Surrogate-model predictions

According to ML-estimated r²SCAN+rVV10, a La₂Hf₂O₇(110)/DyNiSb(110) junction has an ideal work of separation (W_sep) of 1 J m-2.
At the ML-estimated r²SCAN+rVV10 level, a MoSi₂(001)/LaCuOSe(101) junction (remark: this method failed a lab check: work of separation) shows an ideal work of separation (W_sep) of 1.4 J m-2.
At the ML-estimated r²SCAN+rVV10 level, P42/mnm Ti2N(110) on Fm-3m VN(100) shows an ideal work of separation (W_sep) of 4 J m-2.
According to ML-estimated r²SCAN+rVV10, a VRh₃(100)/Os(0001) junction has an ideal work of separation (W_sep) of 5.8 J m-2.
At the ML-estimated r²SCAN+rVV10 level, a HfMo₂(100)/LaFeO₃(100) junction (remark: this method failed a lab check: work of separation) shows an ideal work of separation (W_sep) of 2.6 J m-2.
At the ML-estimated r²SCAN+rVV10 level, a Rh(100)/Co₂Al₉(001) junction shows an ideal work of separation (W_sep) of 5.5 J m-2.
According to ML-estimated r²SCAN+rVV10, a ZrSe₃(001)/Si(100) junction has an ideal work of separation (W_sep) of 0.9 J m-2.
According to ML-estimated r²SCAN+rVV10, a LaMg(100)/Cu(110) junction has an ideal work of separation (W_sep) of 2.5 J m-2.
At the ML-estimated r²SCAN+rVV10 level, a Cu(100)/YAg(111) junction shows an ideal work of separation (W_sep) of 2.7 J m-2.
At the ML-estimated r²SCAN+rVV10 level, Fm-3m Tl2PtCl6(111) on Fm-3m BaTe(100) shows an ideal work of separation (W_sep) of 0.4 J m-2.
At the ML-estimated r²SCAN+rVV10 level, Pnnm CrB4(100) on P63/mmc Ru(10-10) shows an ideal work of separation (W_sep) of 5.5 J m-2.
According to ML-estimated r²SCAN+rVV10, a TiB₂(10-12)/Ti(0001) junction has an ideal work of separation (W_sep) of 5.5 J m-2.
At the ML-estimated r²SCAN+rVV10 level, a Ba₂Nb₅O₉(001)/ScPt₃(110) junction shows an ideal work of separation (W_sep) of 2 J m-2.
According to ML-estimated r²SCAN+rVV10, a film of Ti(0001) on PbF₂(111) (fluorite type) (remark: this method failed a lab check: a work of adhesion's change between two substrates) has a separation work of 2.2 J m-2.
According to ML-estimated r²SCAN+rVV10, C2/c LuNbO4(010) on Pnna GeAsSe(001) has an ideal work of separation (W_sep) of 0.4 J m-2.
At the ML-estimated r²SCAN+rVV10 level, a rock-salt NbN(100)/PrOI(001) junction (remark: this method failed a lab check: work of separation) shows an ideal work of separation (W_sep) of 0.4 J m-2.